Surrogate-model predictions

Crystal & Symmetry & System & Functional & Result \\
\hline
3C-SiC & - & Cl_Si-V_Si pair, q = -2 & ML-r2SCAN & activation energy for migration 4.45 eV \\
LaAlO3 & R-3c & interstitial Au atom carrying total charge +1, rhombohedral & surrogate r2SCAN & long-range migration barrier 1.15 eV \\
WSe2 & - & As(i) carrying total charge 0, bulk 2H & ML-estimated r2SCAN & migration barrier 0.82 eV \\
hcp cobalt & P6$_{3}$/mmc, No. 194 & vacancy-mediated vanadium diffusion on the cobalt sublattice & ML-estimated r2SCAN meta-GGA & migration barrier 0.8 eV \\
HfSiO4 & I41/amd & Fe migration by the interstitial mechanism, zircon-type, charge +2 & ML-estimated r2SCAN & rate-limiting migration barrier 0.55 eV \\
zinc-blende CdTe & - & Ge substituting Cd and migrating via a Cd vacancy in the 0 charge state & ML-HSE06 & kinetic barrier to long-range diffusion 1.88 eV \\
Ge & - & Ni(i) [+1], diamond-cubic & surrogate HSE06 & rate-limiting migration barrier 0.15 eV \\
C & - & interstitial B atom in charge state -2, diamond-cubic & ML-estimated r2SCAN & migration energy 1.59 eV \\
fluorite CaF2 & - & +2 state of Hf_i & surrogate r2SCAN & migration barrier 2.15 eV \\
ZnSe & F-43m & Br interstitial carrying total charge +1, zinc-blende & surrogate HSE06 & hopping barrier for long-range diffusion 0.8 eV \\
polar orthorhombic HfO2 & - & +3 state of N atom at an interstitial site & ML-estimated r2SCAN & energy barrier for diffusion (excluding formation) 0.94 eV \\
ZnS & - & interstitially diffusing Al in charge state +1, zinc-blende & ML-r2SCAN & activation energy for migration 1.04 eV \\
MgO & - & Sb atom at an interstitial site with charge +1, rock-salt & ML-predicted HSE06 & migration enthalpy 0.81 eV \\
LiTaO3 & - & interstitial Ga atoms [+3], rhombohedral & estimated HSE06 & migration barrier 1.93 eV \\
YOF & - & interstitial As with charge +5, rhombohedral & ML-HSE06 & hopping barrier for long-range diffusion 2.38 eV \\
ZrO2 & - & Au atom at an interstitial site with charge +1, tetragonal & ML-estimated r2SCAN & migration barrier 1.5 eV \\
Al2O3 & - & C_O-V_O pair in the +2 charge state, θ-phase & ML-predicted r2SCAN & long-range migration barrier 2.87 eV \\
GaSb & F-43m & Na_Ga + V_Ga complex with charge +1, zinc-blende & estimated r2SCAN & migration barrier 1.64 eV \\
Si & - & Fe in interstitial configuration with charge +2, diamond-cubic & ML-r2SCAN & diffusion barrier 0.71 eV \\
Y2O3 & Ia-3 & Cl_O + V_O complex carrying total charge +1, bixbyite & ML-HSE06 & migration barrier 2.88 eV \\
Cu2O & Pn-3m & Pt migration by the interstitial mechanism, cuprite, charge +1 & ML-r2SCAN & rate-limiting migration barrier 0.83 eV \\
WS2 & P63/mmc & Cl on interstitial sites [+1], bulk 2H & ML-predicted r2SCAN & rate-limiting migration barrier 0.8 eV \\
Ga2O3 & - & Pd interstitial with charge +4, β-phase & ML-predicted r2SCAN & long-range migration barrier 1.5 eV \\
AlAs & F-43m & Ge migration by the interstitial mechanism, zinc-blende, charge +4 & ML-estimated r2SCAN & migration barrier 1.96 eV \\
fcc Au & - & Li_Au bound to a nearest-neighbour Au vacancy & ML-estimated r2SCAN & kinetic barrier to long-range diffusion 0.46 eV \\
TiO2 & P42/mnm & F_O with a neighbouring V_O [+1], rutile & ML-estimated HSE06 & rate-limiting migration barrier 1.89 eV \\
orthorhombic Si2N2O & - & I on the N site paired with a N vacancy with charge -1 & estimated r2SCAN & migration barrier 4.61 eV \\
InP & F-43m & Sc_i in charge state +1, zinc-blende & ML-r2SCAN & kinetic barrier to long-range diffusion 1.19 eV \\
GaN & - & substitutional Li on the Ga sublattice diffusing with a Ga vacancy in the -5 charge state, wurtzite & ML-estimated r2SCAN & migration barrier 1.89 eV \\
In2O3 & - & Te_O–V_O pair carrying total charge 0, bixbyite & surrogate r2SCAN & activation energy for migration 2.97 eV \\
SiGe & - & Fe in interstitial configuration in charge state +2, ordered zinc-blende & ML-r2SCAN & energy barrier for diffusion (excluding formation) 0.68 eV \\
Ti & - & vacancy-mediated Fe_Ti (V_Ti partner), hcp & surrogate r2SCAN & activation energy for migration 0.78 eV \\